Machine-learning estimates, not calculations

Within ML-r2SCAN+rVV10, Fddd Sc2Te3(001) on Pnma SrHfO3(001) is found to have a work of separation (WoS) of 1.5 J/m2.